Neural-network predictions for materials that may not exist:

Crystal, Space group, System, Method, Result
In5CoPd4, P4222, -, ML-DFT-r2SCAN, shear modulus 37.5 GPa
Ta8Ti6Nb4Al3, I4/mmm, "Nb and Al on each other's sites, charge: 0", ML-DFT-r2SCAN, energy to exchange two nearby atoms 0.01 eV